Machine-learning estimates, not calculations

When RbSmO$_{2}$ (0001) [R-3m] covered by TiN (100) [Fm-3m] is calculated with estimated r²SCAN+rVV10 (remark: this method failed a lab check: work of separation), the work of separation W$_{sep}$ is 0.26 J/m2.
We ran estimated r²SCAN+rVV10 on Nb$_{2}$Se$_{3}$ (10-1) [P2$_{1}$/m] covered by Tl (10-11) [P6$_{3}$/mmc] and found that its work of separation W$_{sep}$ is 0.65 J/m2.
We ran estimated r²SCAN+rVV10 on CaSnO$_{3}$ (010) [Pnma] covered by Ni$_{3}$Si (100) [Pm-3m] (remark: this method failed a lab check: work of separation) and found that its work of separation W$_{sep}$ is 2.47 J/m2.
We ran estimated r²SCAN+rVV10 on CdSiAs$_{2}$ (101) [I-42d] covered by Cu$_{2}$CdGeTe$_{4}$ (001) [I-42m] and found that its work of separation W$_{sep}$ is 0.56 J/m2.
When Ni$_{3}$S$_{2}$ (10-11) [R32] covered by Hf$_{3}$AlN (001) [Cmcm] is calculated with estimated r²SCAN+rVV10, the work of separation W$_{sep}$ is 2.85 J/m2.
We ran estimated r²SCAN+rVV10 on HoHg (111) [Pm-3m] covered by La (111) [Fm-3m] and found that its work of separation W$_{sep}$ is 2.09 J/m2.
When Cs$_{2}$S$_{3}$ (110) [Cmc2$_{1}$] covered by YGe (001) [Cmcm] is calculated with estimated r²SCAN+rVV10 (remark: this method failed a lab check: work of separation), the work of separation W$_{sep}$ is 0.94 J/m2.
We ran estimated r²SCAN+rVV10 on Pmmn TaNi3(100) on P6/mmm La10Si8O3(10-10) and found that its work of separation W$_{sep}$ is 2.95 J/m2.